Estimates, from a fitted model

Columns: ML-estimated band gap [eV]; ML-estimated heat of formation [eV/atom]; ML-estimated Debye temperature [K]
Na0.97Li0.03S2 2.47 -0.71 260
CrCd2CuTe4 0.86 -0.34 160
ZnIn2Se2.51Te1.49 1.69 -0.63 190
Sn2SbO1.71Te0.29I3 1.53 -0.82 140
La3GaAlS7 2.95 -1.98 290
Au2TaF11 3.12 -1.96 160
CeGa3S6 2.27 -1.33 290
BiLiCs2Cl6 3.47 -1.77 170
PbCrCsSe3O10 2.89 -1.34 250
Ge4Pb2O9F2 4.10 -1.93 340
Cs2GeSe3 2.35 -1.07 120
Ba3MgTa1.96Nb0.04O9 4.20 -3.34 420
ordered Hf0.5Ti0.5Se2 0.31 -1.33 210
CdEu2O4 3.40 -2.81 320
As3LiPbS6 1.93 -0.40 210
Zr0.74Cu0.26S2 [P4_2/mnm] 1.22 -1.43 310